Surrogate-model predictions

Crystal, Method, Remark, Result
rhombohedral As(0001)/cubic NbIr₃(100), surrogate r²SCAN+rVV10, -, work of separation (WoS) 2.9 J/m2
trigonal HfTe₂(0001)/hexagonal V₂AlC(0001), surrogate r²SCAN+rVV10, -, work of separation (WoS) 1.7 J/m2
P63mc CdSe(10-10) on Fm-3m PbS(111), surrogate r²SCAN+rVV10, -, work of separation (WoS) 0.6 J/m2
tetragonal CoPt(101)/tetragonal V₃S(101), surrogate r²SCAN+rVV10, -, work of separation (WoS) 3.8 J/m2
hexagonal Ti₃AlC₂(0001)/cubic VIr₃(100), surrogate r²SCAN+rVV10, -, work of separation (WoS) 6.3 J/m2
hexagonal Os(0001)/trigonal SrMg₂Sb₂(101̄1), surrogate r²SCAN+rVV10, this method failed a lab check: work of separation, work of separation (WoS) 1.6 J/m2
tetragonal Ta₃B₂(100)/rhombohedral CaGa₂As₂(101̄4), surrogate r²SCAN+rVV10, this method failed a lab check: work of separation, work of separation (WoS) 1.9 J/m2
cubic LaSb(100)/orthorhombic FeSe₂(001), surrogate r²SCAN+rVV10, this method failed a lab check: work of separation, work of separation (WoS) 1.1 J/m2
cubic Co(111)/cubic CoO(100), surrogate r²SCAN+rVV10, this method failed a lab check: work of separation, work of separation (WoS) 1.2 J/m2
cubic YAg(110)/cubic In₂O₃(110), surrogate r²SCAN+rVV10, this method failed a lab check: work of separation, work of separation (WoS) 3.3 J/m2
Fd-3m Pd13Te3(111) on Pm-3m TiRe(111), surrogate r²SCAN+rVV10, -, work of separation (WoS) 5.3 J/m2
tetragonal NbAs(001)/tetragonal CaWO₄(001), surrogate r²SCAN+rVV10, this method failed a lab check: work of separation, work of separation (WoS) 2.1 J/m2
cubic ScNi₂(100)/tetragonal VNi₃(001), surrogate r²SCAN+rVV10, -, work of separation (WoS) 4.8 J/m2
Pm-3m MgAg(100) on Pm-3m ScPt3(111), surrogate r²SCAN+rVV10, -, work of separation (WoS) 3 J/m2
film of Ta(110) on 4H-structured SiC(101̄0), surrogate r²SCAN+rVV10, this method failed its lab check, interfacial cleavage energy 3.9 J/m2
cubic Ir(110)/cubic GaAs(111)A, surrogate r²SCAN+rVV10, this method failed a lab check: work of separation, work of separation (WoS) 3.3 J/m2
P63/mmc AuSn(10-10) on C2/m Ni3Sn4(100), surrogate r²SCAN+rVV10, -, work of separation (WoS) 2 J/m2
hexagonal HfB₂(112̄0)/monoclinic La₂Si₂O₇(001), surrogate r²SCAN+rVV10, this method failed a lab check: work of separation, work of separation (WoS) 1.7 J/m2
tetragonal IrO₂(100)/orthorhombic AlTaO₄(010), surrogate r²SCAN+rVV10, this method failed a lab check: work of separation, work of separation (WoS) 1.5 J/m2
cubic YB₆(110)/cubic BaSnO₃(110), surrogate r²SCAN+rVV10, this method failed a lab check: work of separation, work of separation (WoS) 2.4 J/m2
cubic V₃Ge(110)/monoclinic TiO(201̄), surrogate r²SCAN+rVV10, -, work of separation (WoS) 3.4 J/m2
P63/mmc LiO(10-10) on Pnma Sb2Se3(100), surrogate r²SCAN+rVV10, -, work of separation (WoS) 0.2 J/m2
orthorhombic BiGaO₃(010)/hexagonal ZnO(101̄0), surrogate r²SCAN+rVV10, -, work of separation (WoS) 0.7 J/m2
orthorhombic PdSi(101)/cubic Ir(110), surrogate r²SCAN+rVV10, -, work of separation (WoS) 4.4 J/m2
R-3 La4Ti3O12(0001) on Pnma BaBr2(001), surrogate r²SCAN+rVV10, -, work of separation (WoS) 0.6 J/m2
orthorhombic Y₄C₅(100)/cubic HfO₂(111), surrogate r²SCAN+rVV10, this method failed a lab check: work of separation, work of separation (WoS) 1.5 J/m2
P6/mmm YSi2(10-10) on P63/mcm Hf5Al3N(10-10), surrogate r²SCAN+rVV10, -, work of separation (WoS) 2.6 J/m2
cubic Ca(110)/cubic Si(110), surrogate r²SCAN+rVV10, this method failed a lab check: work of separation, work of separation (WoS) 2.9 J/m2
cubic NbIr₃(111)/hexagonal SrAg₅(101̄0), surrogate r²SCAN+rVV10, -, work of separation (WoS) 2.7 J/m2
I41/amd WB(001) on I4/mcm Mo2B(101), surrogate r²SCAN+rVV10, -, work of separation (WoS) 5 J/m2
cubic LaSn₃(110)/monoclinic TiS₃(101̄), surrogate r²SCAN+rVV10, this method failed a lab check: work of separation, work of separation (WoS) 1.2 J/m2
orthorhombic Cu₂SnTe₃(010)/cubic NbRh₃(110), surrogate r²SCAN+rVV10, -, work of separation (WoS) 2.5 J/m2